Within ML-HSE06, ZnGeSiO5 (P1) is found to have a predicted bandgap energy of 4.9 eV.

InOF (indium oxyfluoride) (P4/nmm) was studied in ML-HSE06, where its predicted bandgap energy equals 3.1 eV.

Within ML-HSE06, InSc4N5 (Pna2_1) is found to have a predicted bandgap energy of 1.8 eV.

TbMnFeGe2 (I-4m2) was studied in ML-HSE06 (remark: 4f levels left out), where its predicted bandgap energy equals 0.0 eV.